Estimated by a model fitted to DFT

orthorhombic Y3TaO7(100) with a cubic Bi2Ir2O7(110) overlayer | ML-r2SCAN+rVV10 (remark: this method failed a lab check: work of separation) | separation work 2.42 J/m2
Pm-3n Mo3Ga(100) on Cmcm TiSi2(001) | ML-r2SCAN+rVV10 | separation work 3.64 J/m2
rhombohedral Ti8C5(01-15) with an orthorhombic Nb2C(100) overlayer | ML-r2SCAN+rVV10 | separation work 4.09 J/m2
cubic Sr3SnO(100) with a cubic Al(111) overlayer | ML-r2SCAN+rVV10 | separation work 1.3 J/m2